1. SrCoOS (P2): ML-DFT (r2SCAN) spin wave (SW) bandwidth W$_{SW}$ 80 meV
2. calcium pyroarsenate (Fd$\bar{3}$m): ML-DFT (r2SCAN) r2SCAN gap without SOC 0.40 eV
3. CrRhIr$_2$ (Pm): ML-DFT (r2SCAN) ħω of the lowest plasmon 13.7 eV
4. Cu$_2$PdAsS$_4$ (I$\bar{4}$): ML-DFT (r2SCAN) absorptive part ε$_2$ of the interband dielectric function averaged from 800 to 2500 nm 13.3
5. Cu$_2$B$_2$Se$_3$S (C2): ML-DFT (r2SCAN) E$_{coh}$ 4.09 eV atom⁻¹
6. SrHfNp$_2$O$_8$ (P$\bar{1}$): ML-DFT (r2SCAN) volume magnetization μ$_{0M}$ 0.293 T
7. Ir$_2$Ge$_3$ (P$\bar{4}$c2): ML-DFT (r2SCAN) in-plane (ab) hole effective mass 0.46 m0
8. YIn (Pm$\bar{3}$m): ML-DFT (r2SCAN) ε$_1$ at 633 nm -4.1
9. AgInSe$_2$(110) (I$\bar{4}$2d) on Bi$_2$O$_2$Se(112) (I4/mmm), lattice match 3: ML-r2SCAN+rVV10 interface dipole Δ 0.96 eV
10. La$_3$UO$_6$Br$_3$ (P6$_3$/m), at a temperature of 300 K: ML-DFT (r2SCAN) specific-heat-weighted anharmonic phonon linewidth in percent of frequency 2.95
11. Cd$_4$BeS$_5$ (I$\bar{4}$): ML-r2SCAN+rVV10 and r2SCAN highest longitudinal piezoelectric charge constant d 5.2 pC/N
12. Ba2La3DySn4 (P2/m): ML-DFT (r2SCAN) universal anisotropy factor A$_U$ 0.79
13. ZnTe(100) (F$\bar{4}$3m) on AgGaS$_2$(101) (I$\bar{4}$2d): ML-r2SCAN+rVV10 with HSE06 band edges conduction band discontinuity ΔE$_c$ (positive if higher in ZnTe) 0.70 eV
14. RuNb$_2$(P$_2$O$_7$)$_3$ (P2$_1$/c): ML-hybrid DFT (HSE06) estimated direct band gap with SOC 1.29 eV
15. CsCeTiSe$_4$ (P2$_1$/c): ML-r2SCAN+rVV10 modulus of elasticity 26.8 GPa
16. Zn$_4$MnSe$_5$ (Cm): ML-r2SCAN+rVV10 shifted to the HSE06 gap ideal solar conversion efficiency of a 0.5 micron thick PV cell without phonon-assisted absorption 10.9 %
17. W3Tc2ZnHf2Sr (P-6): ML-DFT (r2SCAN) spectral extent of optical hyperbolicity 0.000 eV
18. Ra$_2$CdH$_2$S$_2$ (I4/mmm): ML-hybrid DFT (HSE06) volume per atom 24.6 Å³ per atom
19. Hf2PS2 (R-3m): ML-r2SCAN+rVV10 imaginary dielectric function ε$_2$ (interband only) at 0.75 eV 3.05
20. Fm-3m NaF(100) on P212121 Ag2GeO3(001): ML-r2SCAN+rVV10 shortest film–substrate distance 2.20 Å
21. Ba$_3$SrFe$_6$Pd$_4$ (Cmmm): ML-DFT (r2SCAN) highest magnetic moment on any atom 3.04 Bohr magnetons
22. Cu2CoMn4YC2 (Cmcm): ML-DFT (PBEsol) modulus of elasticity 244 GPa
23. VTcTe$_4$ (Cm): ML-r2SCAN+rVV10 absorption cross section per unit volume of a small sphere in water from 400 to 700 nm 10.1 μm²/μm³
24. KPuSe$_2$ (R$\bar{3}$m): ML-r2SCAN+rVV10 effective mass of conduction electrons within the a–b plane 7.2 m0
25. Ba$_3$(CoO$_3$)P (P6$_3$/mmc), at a temperature of 300 K: ML-DFT (r2SCAN) volumetric specific heat at constant volume 1.75 MJ/(m³ K)
26. Si$_2$Sn$_3$Rh$_5$ (R$\bar{3}$m): ML-DFT (r2SCAN) total DOS at the Fermi energy calculated with SOC 0.338 per eV per atom
27. K$_5$LiIn$_2$NHS$_5$ (P1): ML-hybrid DFT (HSE06) estimated E$_g$^SOC 3.24 eV
28. HfAlO$_4$ (P2/c): ML-HSE06, on the structure from r2SCAN+U, of the electrons alone, at long wavelengths refractive index (RI) 2.01
29. NiSb contact on CdZnTe$_2$(110): ML-r2SCAN with HSE06 band edges (remark: this method failed a lab check) Schottky barrier height for holes 0.70 eV
30. Zr$_7$Al$_2$Fe$_5$Co$_7$B$_{29}$ (Fmmm): ML-DFT (r2SCAN) specific isochoric heat capacity c$_v$ at T = 298 K 0.492 J g⁻¹ K⁻¹
31. CsPaTe2 (R-3m): ML-r2SCAN+rVV10 ΔH$_f$ (incl. SOC) -1.13 eV atom⁻¹
32. C10H14Cl2F2O2Co (Cm): ML-r2SCAN+rVV10 shifted to the HSE06 gap Δn (long-wavelength limit) 0.081